Estimated by a model fitted to DFT

{"formula": "wurtzite AlN", "case": "complex of molybdenum substituting for aluminum and a potassium atom at an interstitial site", "xc": "surrogate HSE06", "binding energy associated with Mo_Al(-2) + K_i(+1) → Mo_Al–K_i(-1) [eV]": 1.95}